Compound  Space group  System  Functional  Remark  Result
monoclinic CaLi4Nb2Ni2O16Si3  C2/c, monoclinic  -  ML-r2SCAN+U  -  shear modulus of elasticity 67 GPa
monoclinic PdSc3Sn3  C2/m, monoclinic  Pd–Sc antisite pair, charge: 0  ML-DFT (r2SCAN)  -  swap energy ΔE_swap for two nearby atoms 1.76 eV
a-Si0.84Al0.13Ta0.03O1.95  -  -  ML-hybrid DFT (HSE06)  a learned potential made the glass  estimated bandgap energy with band tails included 5.83 eV
rhombohedral BaCu4Pr3(10-17) surface  R-3m, rhombohedral  -  ML-DFT (r2SCAN)  -  energy of adsorption of NH3 (r²SCAN meta-GGA) -0.74 eV
NaCl(100) grown on InSiTe3(0001)  -  -  ML-r2SCAN+rVV10 with HSE06 band edges  -  band offset VBM(NaCl) − VBM(InSiTe3) -2.19 eV
Tl(0001) on VSi-ended V3Si(001) (A15 structure)  -  -  ML-r2SCAN+rVV10  this method failed a lab check  interface separation energy 1.85 J/m²
triclinic O12Pt2SeSrTeZn  P-1, triclinic  -  ML-DD-RSH-CAM with spin-orbit coupling  -  estimated electronic band gap 4.81 eV
LaSe(100)/NaI(100) interface  -  -  ML-r2SCAN+rVV10  this method failed a lab check  work of separation per unit area 0.40 J/m²
alpha-C2SiTi3(10-12) surface  -  -  ML-DFT (r2SCAN)  -  WF 3.59 eV
ZnWO4(010)/Pb(111) interface  -  -  ML-r2SCAN+rVV10  this method failed a lab check  work of separation per unit area 0.60 J/m²
tetragonal C2CdLi2Mg2  P4/mbm, tetragonal  -  ML-DFT (r2SCAN)  -  shear modulus of elasticity 53 GPa
BaWO4(001)–Ir(111) interface  -  -  ML-r2SCAN+rVV10 with HSE06 band edges  -  electron barrier height 2.54 eV
tetragonal Al6CaSi  P4/mmm, tetragonal  -  ML-DFT (r2SCAN)  -  shear modulus of elasticity 33.9 GPa
K3Sr2PaS6  C2/m  -  ML-r2SCAN+rVV10  -  ΔHf -2.04 eV/atom
triclinic B2F2H6In6O4  P-1, triclinic  -  ML-r2SCAN+rVV10  -  mh* 0.88 m_e
LaYPd2  P21/m  -  ML-DFT (r2SCAN)  without LO-TO splitting  top zone-centre optical mode 154 cm^-1
cubic Al2SiTe(110) surface  F-43m, cubic  from the bulk band edges  ML-r2SCAN+rVV10  -  valence band maximum below the vacuum level 5.06 eV
monoclinic CsGaP  C2/m, monoclinic  Al replacing Cs, under the most favorable growth conditions for the defect  ML-r2SCAN with HSE06 band edges  further charges may be stable  defect formation energy at mid-gap 2.14 eV
rhombohedral S2TlY(0001) surface  R-3m, rhombohedral  -  ML-r2SCAN+rVV10  -  valence band maximum below the vacuum level 4.56 eV
K4CdAsP  Cm  -  ML-hybrid DFT (HSE06)  -  estimated electronic band gap 1.23 eV
trigonal Fe3Ge2O18PdSb3  P312, trigonal  -  ML-r2SCAN+rVV10  -  shear modulus of elasticity 96 GPa
monoclinic HO5TiV  Cc, monoclinic  -  ML-r2SCAN+U  -  shear modulus of elasticity 37.4 GPa
cubic Ca5Cu2LaZr3  F-43m, cubic  -  ML-DFT (r2SCAN)  -  estimated electronic band gap 0.00 eV
tetragonal N4Sc14SnTh6  I4/mmm, tetragonal  -  ML-DFT (r2SCAN)  -  estimated electronic band gap 0.00 eV